Neural-network predictions for known or invented materials (not calculations)

[ML-r2SCAN+rVV10] Cd2MnTe3 (P3m1), at 300 K: isotopically pure lattice thermal conductivity = 4.2 W/(m K)